Estimates, from a fitted model

Columns: ML-estimated bulk modulus B [GPa]; ML-estimated modulus of elasticity [GPa]
NaOs2O6 is 160, 190
Fe5B is 179, 230
K0.9Na0.1F is 32.7, 42
In0.94Ga0.06S0.99 is 36.5, 50
DyInPd4 is 138, 130
IrB4 is 276, 380
LaPt0.17Si1.83 is 92, 130
Ni0.06Ti0.94 is 105, 80
Nb0.02Ta0.98C0.994 is 345, 512
Eu2Zn2Cd2Si3 is 58, 90
GdTiIn is 66, 100
BMoP is 247, 400
Ga2S2Se is 41.9, 59
Sr2GaFeO5 is 126, 150
CaTe3O7 is 44.7, 70
Si5N6 is 256, 350
AlMn2C is 137, 220
GdFeAsO0.86F0.14 is 96, 120
Fe4O3S is 124, 130
CdAg2C4N4 is 19.8, 18
I0.1Br0.9 (Cmce, #64) is 9.3, 14
Y8Ho12Fe3Co8 is 57, 54
PrSmO3 is 141, 160
NiPdP2O7 is 73, 110
Ge31Mo17 (P-4n2) is 171, 290
MnAlGa2 is 93, 140
Eu3PrO6 (R-3, #148) is 129, 140
As2Be17 is 109, 240
MnBiO2I is 48.1, 59
Y0.05Zr0.95 is 88, 90
YAlIrRuO7 is 201, 220
Y3Ga is 52, 75